Estimated by a model fitted to DFT

InP [F-43m], Ni(i), q = +1, zinc-blende | estimated HSE06 | energy barrier for diffusion (excluding formation): 0.6 eV
Pt [Fm-3m], S_Pt bound to a nearest-neighbour Pt vacancy, fcc | surrogate r2SCAN | energy barrier for diffusion (excluding formation): 0.71 eV
GaSb, -2 state of Ti_Ga–V_Ga pair, zinc-blende | surrogate r2SCAN | migration energy: 1.81 eV
InGaAs2 [P-4m2], Se migration by the vacancy mechanism, ordered zinc-blende, on As's site, paired with a vacancy of As, charge -2 | ML-estimated r2SCAN | diffusion barrier: 2.76 eV
garnet Y3Al5O12, +5 state of interstitially diffusing Bi | ML-HSE06 | migration barrier: 2.01 eV
ZrO2 [P42/nmc], migration of interstitial Pd, tetragonal, charge +2 | ML-HSE06 | kinetic barrier to long-range diffusion: 2.31 eV
SnO [P4/nmm], interstitially diffusing Nb [0], tetragonal | ML-predicted HSE06 | migration enthalpy: 1.05 eV
Ge [Fd-3m], Na hopping via vacancies, diamond-cubic, on Ge's site, paired with a vacancy of Ge, charge +1 | ML-estimated HSE06 | migration barrier: 1.44 eV
TiO2, Zn on Ti moving with a neighbouring V_Ti carrying total charge -6, rutile | estimated HSE06 | activation energy for migration: 1.57 eV
3C-SiC, Fe in interstitial configuration with charge +1 | surrogate r2SCAN | migration barrier: 2.51 eV
CdTe [F-43m], Nb migration by the interstitial mechanism, zinc-blende, charge +2 | ML-predicted r2SCAN | migration barrier: 1.17 eV
Sc2O3 [Ia-3], migration of interstitial bismuth, bixbyite, charge +3 | surrogate HSE06 | rate-limiting migration barrier: 1.91 eV